Estimates, from a fitted model

ML-estimated incompressibility [gigapascals]
FeSb, 84
NbV2Sb6, 96
YHf2.31BPt0.69, 123
NaO6Si2Zr, 103
RhN2, 306
BH8Pb2Br6N3, 15.5
Ag3NiAu7, 153
VTe4P, 27.9
Ba2Cu2GeBi2O8, 60
ZnS0.2Te0.8, 58
Sc2S9Se3, 18.6
Rb2As2Pd, 20.4
CsZnF3, 43.3
Na2CoH4S2O10, 43.4
BrGeO, 17.3
Mn0.26Fe2Co0.74O4, 178